# Properties predicted by machine learning (not calculations)

With ML-r²SCAN, we obtain for Cs6Rb2HfSnO8 (#15) an estimated bandgap of 2.95 eV. With ML-r²SCAN+rVV10, we obtain for Zn2FeO3Br in bilayer form (remark: this method failed a lab check) a work of separation W_sep of 0.315 J/m^2.